Formula; Space group; System; Theory; Remark; Result
TaO5As; P4/n, No. 85; W_Ta; ML-r2SCAN with HSE06 band edges; further charges may be stable; (+/0) level relative to the valence band maximum 3.73 eV
Zr3ThS8; P-3m1, No. 164; -; ML-r2SCAN and PBEsol+U; -; ε(0) 28.6
CuNi9Hf2 (114) surface; P4/mmm, No. 123; -; ML-r2SCAN meta-GGA; -; E_vac − EF 4.66 eV
Zn0.9375Cd0.0625S0.625Te0.375/InxGa1−xAs (x = 0.5) on GaAs0.75P0.25(110); -; -; ML-HSE06 with spin–orbit coupling; this method failed a lab check; conduction band offset (second layer relative to the first layer) -0.50 eV
SbSr–ZrO2 interface; -; -; ML-r2SCAN meta-GGA; a learned potential made the glass; ideal work of separation with unrelaxed surfaces 1.87 J/m²
C9H12BrNO3S; P-1, No. 2; neutral v_S, S-rich; ML-r2SCAN+rVV10; -; formation energy 3.19 eV
Ga2AuSrSi; Imm2, No. 44; -; ML-r2SCAN meta-GGA; -; plasma energy ħω_p 4.88 eV
Bi; Fm-3m, No. 225; dilute limit of Fe doping; ML-r2SCAN meta-GGA; -; solution energy relative to the elemental solute 1.69 eV
PbHfxSn1−xO3 (x = 0.25)/KTaO3 on BaSnO3(001); -; -; an ML model of a dielectric-dependent hybrid with spin–orbit coupling; this method failed a lab check; conduction band offset (second layer relative to the first layer) -0.44 eV
SnO2; Pbcn, No. 60; Mn_Sn; ML-r2SCAN with HSE06 band edges; further charges may be stable; (+/0) level relative to the valence band maximum 1.21 eV
melt-quenched amorphous lanthanum scandium silicon strontium oxide (Sc/(La+Sc+Si+Sr) = 0.29, Si/(La+Sc+Si+Sr) = 0.27, Sr/(La+Sc+Si+Sr) = 0.04); -; -; ML-HSE06 hybrid DFT; a learned potential made the glass; predicted bandgap with tail states 5.41 eV
NaCd2LaF8; I4/mmm; (211) surface; ML-r2SCAN meta-GGA; -; E_surf 0.55 J/m²
In0.75Ga0.25As0.5625P0.4375/Zn0.4375Cd0.3125Mg0.25Se0.5625Te0.4375 on InP(001); -; -; ML-HSE06 with spin–orbit coupling; this method failed a lab check; valence band offset (first layer relative to the second layer) 0.27 eV
orthorhombic BaBr2(101) on cubic Rb3AuO(110); -; -; ML-r2SCAN+rVV10; this method failed a lab check; work of interfacial separation 0.46 J/m²
In0.75Ga0.25As0.75P0.25/Cd0.1875Mg0.8125S0.25Se0.75 on GaSb(001); -; -; ML-HSE06 with spin–orbit coupling; this method failed a lab check; valence band offset (first layer relative to the second layer) 1.49 eV
Ca4SiSe2 (131) surface; Cmcm, No. 63; -; ML-r2SCAN meta-GGA; -; E_surf 0.60 J/m²
monolayer ZrSe2 on Rh(110); -; -; ML-r2SCAN+rVV10 with HSE06 band edges; this method failed a lab check; Schottky barrier to the conduction band 0.43 eV
Al2ZnTe4; I-4, No. 82; Te_Zn; ML-HSE06 hybrid DFT; further charges may be stable; (+/0) level relative to the valence band maximum 0.59 eV
Cd3Mg3Lu8O18; R3c, No. 161; -; ML-r2SCAN meta-GGA; -; ε(0) 12.7
melt-quenched amorphous silicon aluminum oxide (Al/(Si+Al) = 0.5); -; -; ML-r2SCAN meta-GGA; a learned potential made the glass; εs 5.65
CsMgRhF6; Imma; -; ML-r2SCAN meta-GGA; -; hole eff. mass 6.4 m0
Mg3CrGe3Ir6Ru4; P4/mmm, No. 123; -; ML-r2SCAN meta-GGA; -; bulk modulus B0 230 GPa
orthorhombic PtSi(100)/B1 CdO(100); -; -; ML-r2SCAN+rVV10 with HSE06 band edges; this method failed a lab check; Schottky barrier to the conduction band -1.01 eV
La6SiP2Se3; C2/m, No. 12; -; ML-r2SCAN+rVV10; -; bulk modulus B0 73 GPa
Ta3Ni–HfO2 interface; -; -; ML-r2SCAN meta-GGA; "a learned potential made the glass; this method failed a lab check"; WF_eff 3.78 eV
orthorhombic CaAg(001) on L21 Co2FeGa(110); -; -; ML-r2SCAN+rVV10; this method failed a lab check; work of interfacial separation 2.28 J/m²
C-type Lu2O3(100)/cubic Y2Ti2O7(100) heterointerface; -; -; ML-r2SCAN+rVV10 with HSE06 band edges; -; valence band offset (film relative to the substrate) 0.10 eV
P5H5C3O6; Cc, No. 9; -; ML-r2SCAN+rVV10; -; hole eff. mass 6.6 m0
melt-quenched amorphous silicon magnesium scandium tantalum oxide (Mg/(Si+Mg+Sc+Ta) = 0.27, Sc/(Si+Mg+Sc+Ta) = 0.18, Ta/(Si+Mg+Sc+Ta) = 0.17); -; -; an ML model of a learned potential; -; mass density 3.91 g/cm^3
Ba in Ag at 400 K; -; -; ML-r2SCAN meta-GGA; -; free energy of solute segregation to grain boundaries -1.46 eV
CaWO4(001) (scheelite structure) covered by Zn(0001); -; -; ML-r2SCAN+rVV10 with HSE06 band edges; -; Schottky barrier to the conduction band 1.05 eV
ReCd4Na5O10 (131) surface; C2/m, No. 12; from the bulk band edges; ML-HSE06 hybrid DFT; -; VBM depth below vacuum 5.36 eV